Surrogate-model predictions

the P6₃/mmc Ti₂AlN(0001)/Im3̄m Fe(111) interface was studied in ML-predicted r2SCAN+rVV10, where its interfacial work of separation equals 4.39 J m-2.